Machine-learning estimates, not calculations

[ML-estimated HSE06] monoclinic HfO2 [P21/c], 1NN complex of the Hf vacancy with one P atom in place of a host O atom (remark: shallow levels aren't counted): ε(+3/+1) referenced to the valence band edge = 2.78 eV
[ML-HSE06] α-quartz SiO2 [P3221], one Al atom in place of a host Si atom adjacent to a single Si vacancy (remark: shallow levels aren't counted): transition level above valence band (-4/-5) = 6.27 eV